Estimated by a model fitted to DFT

formula, system, functional, remark, transition level below conduction band (0/-1) [eV]
wurtzite aluminium nitride, Ta at the Al position adjacent to Mg at the Al position, ML-estimated HSE06 hybrid DFT, shallow levels aren't counted, 0.69